Note: every value here is a machine-learned estimate of the named method's result; none was calculated or measured. Some random noise has been added.

For a system consisting of Y on Ge's site next to interstitial Zn in diamond-cubic Ge (Fd-3m), the surrogate hybrid DFT (HSE06) Eb for neutral defects (positive = bound) is 3.4 eV.
Result for a single niobium interstitial added to the vacancy-centred PV cluster in diamond-cubic Ge, surrogate hybrid DFT (HSE06) level, interstitial binding energy (relative to the existing neutral cluster and a distant neutral interstitial, positive if bound): 3.2 eV.
Method: surrogate hybrid DFT (HSE06); property: cumulative binding energy; structure: a dopant-vacancy complex of composition SnSbV in diamond-cubic germanium (remark: all defects neutral); value: 2.1 eV.
With exchange and correlation described by surrogate hybrid DFT (HSE06), the binding energy (positive if they attract) (between neutral defects) for interstitial Ag next to interstitial O in zinc-blende SiGe (F-43m, an ordered alloy) is 0.7 eV.
Turning to S on Si's site next to interstitial F in diamond cubic Si (Fd-3m), the surrogate hybrid DFT (HSE06) association energy for neutral defects (positive means attraction) amounts to about 2.3 eV.
The value we adopt for the surrogate hybrid DFT (HSE06) association energy for neutral pair from neutral constituents (positive means attraction) of a vacancy–Sc defect pair (V_{Si}–Sc_{Ge}) in zinc-blende Si0.5Ge0.5 (ordered alloy) is 2.6 eV.
Q: What is the surrogate hybrid DFT (HSE06) E$_{bind}$ (neutral pair from neutral constituents, positive means attraction) for Si-site Bi next to Si-site Pt in zinc-blende SiGe (ordered alloy structure)? A: 1.0 eV.
The surrogate hybrid DFT (HSE06) value of the binding energy of the complex for neutral defects (energy cost of separating the pair) for the Na_i–Hf_Si complex in zinc-blende SiGe (F-43m, modeled as an ordered alloy) is 0.9 eV.
For one lithium atom in an interstitial position bound to the C3V complex in diamond cubic silicon (remark: all defects neutral), the surrogate hybrid DFT (HSE06) incremental interstitial binding energy is about 3.0 eV.
Going by surrogate hybrid DFT (HSE06), the pair binding energy for neutral pair from neutral constituents (positive if bound) for Na_i–Ge_Si in Si-I should be 0.10 eV.
In the surrogate hybrid DFT (HSE06) description of the vacancy-dopant cluster SbB2V in α-Ge, the full dissociation energy (cost of separating the cluster into a vacancy and individual dopants, all neutral) is 1.59 eV.
The surrogate hybrid DFT (HSE06) prediction for the capture energy (drop in energy on adding one neutral interstitial to the neutral cluster) of interstitial nitrogen attached to the dopant-decorated vacancy Mg3V in diamond cubic Si is 3.7 eV.
At the surrogate hybrid DFT (HSE06) level, the binding energy (positive if they attract) (between neutral defects) for the Au interstitial paired with Al at the Si position in zinc-blende SiGe (ordered alloy phase) is about 0.8 eV.
Checked the surrogate hybrid DFT (HSE06) binding energy of the added interstitial for an interstitial platinum atom held at a vacancy decorated with two Mg on adjacent substitutional sites in diamond cubic Si (Fd-3m) (remark: all defects neutral) and got 2.6 eV.
Turning to a single Zn3SbV defect in diamond cubic silicon (No. 227) (remark: all defects neutral), the surrogate hybrid DFT (HSE06) total binding energy amounts to 7.2 eV.
The predicted cumulative binding energy for a vacancy decorated with two Be and two Sb on adjacent substitutional sites in diamond cubic elemental silicon (remark: all defects neutral), using surrogate hybrid DFT (HSE06), is about 6.4 eV.
Turning to an In–Ag defect pair (In_Si–Ag_i) in zincblende Si0.5Ge0.5 (ordered alloy), the surrogate hybrid DFT (HSE06) binding energy (positive if bound) for neutral pair from neutral constituents amounts to 1.0 eV.
